Working with Sn0.75Sr0.25F2? Remember its ML-estimated thermal conductivity is 0.440 W/(m K).